Rough figures, taken from calculations and perturbed at random

formula	space group	system	functional	transition level (0/2−) above Ev [eV]
polar orthorhombic HfO₂	Pca2₁	aluminum substitutional on hafnium paired with an yttrium substitutional on hafnium (AlHf–YHf)	approximate HSE06	1.36
HfZrO4	Pc	F on O's site next to Y on Zr's site, an ordered alloy	approximate HSE06	5.83